Formula & Symmetry & Case & Theory & Remark & Result \\
\hline
Fe(110) on WO2(111) (tugarinovite structure) & - & - & ML-r2SCAN+rVV10 & this method failed a lab check & ideal work of separation (W$_{sep}$) 2.52 J m-2 \\
AlZn$_{2}$AsN$_{4}$ & I$\bar{4}$, no. 82 & native nitrogen interstitial & ML-r2SCAN with HSE06 band edges & further charges may be stable & (-/0) defect level above the top of the valence band 2.79 eV \\